Estimates for ideal, clean interfaces

TiSb2 (110) [I4/mcm] on Au (100) [Fm-3m]; ML-predicted r2SCAN+rVV10; work per unit area to separate the interface into two free surfaces 2.25 J m⁻²
Pt (100) [Fm-3m] on Co3O4 (100) [Fd-3m]; ML-predicted r2SCAN+rVV10 (remark: this method failed a lab check: work of separation); work per unit area to separate the interface into two free surfaces 2.53 J m⁻²
Ca(001) on CaSnO3(001) (orthorhombic perovskite structure); ML-predicted r2SCAN+rVV10 (remark: this method failed a lab check: a work of adhesion's change between two substrates); reversible work per unit area to separate the interface into two free surfaces 3.13 J m⁻²
FeF2 (110) [P42/mnm] on SiC (110) [F-43m]; ML-predicted r2SCAN+rVV10; work per unit area to separate the interface into two free surfaces 2.89 J m⁻²
P4/mmm CuAu(001) on R-3m RbHoS2(10-14); ML-predicted r2SCAN+rVV10 (remark: this method failed a lab check: work of separation); work per unit area to separate the interface into two free surfaces 1.34 J m⁻²
P4/mmm FePd(101) on F-43m NiMnSb(110); ML-predicted r2SCAN+rVV10; work per unit area to separate the interface into two free surfaces 2.82 J m⁻²
BaTiO3 (210) [P4mm] on Li2Se (110) [Fm-3m]; ML-predicted r2SCAN+rVV10; work per unit area to separate the interface into two free surfaces 0.9 J m⁻²
Pa-3 PdSb2(110) on Im-3m V(110); ML-predicted r2SCAN+rVV10; work per unit area to separate the interface into two free surfaces 3.29 J m⁻²